# Machine-learning estimates for possibly hypothetical materials

## NiCo2Zn (I4/mmm), (103) surface
ML-DFT (r2SCAN) results
work function: 4.53 eV

## Au(100)/ML BiOCl
ML-r²SCAN+rVV10 results
unrelaxed work of separation: 0.40 J/m²

## Ga₂YZr (No. 225), (110) surface plane
ML-RPBE results
adsorption energy of CO by RPBE: -1.66 eV

## Hf3V2Ga3 (P63/mcm), (10-12) surface
ML-DFT (r2SCAN) results
work function: 4.18 eV

## amorphous 82SiO₂·12.4La₂O₃·5.6TiO₂
ML-hybrid DFT (HSE06) results
remark: a learned potential made the glass
predicted gap with tail states: 5.25 eV

## Mn₂GeO₆ (No. 136), (110) surface plane
ML-DFT (r2SCAN) results
ionization potential: 7.54 eV

## amorphous Zr₀.₇₃Hf₀.₁₄Y₀.₁₃O₀.₇₇₄N₀.₇₇₄
ML-r²SCAN with HSE06's shift results
remark: a learned potential made the glass; this method failed a lab check
predicted Tauc gap: 3.03 eV

## SnKAs (No. 186)
ML-r²SCAN+rVV10 results
mean electron mass: 0.178 electron masses

## Na in contact with O-terminated diamond(001)
ML-r²SCAN with HSE06 band edges results
remark: this method failed a lab check
electron barrier: 4.10 eV

## TaC(110)/Cd(0001) interface
ML-r²SCAN+rVV10 results
remark: this method failed a lab check
work of separation: 2.26 J/m²

## La5Mg4Zn4 (I4/m), (120) surface
an ML model of the study of adsorption in HSE06+D4 (starting from r²SCAN's structures) results
adsorption energy of H by HSE06+D4: -0.96 eV

## Y₂S₃O₁₂ (No. 167)
ML-HSE06, on the structure from r²SCAN results
electronic permittivity in HSE06: 2.23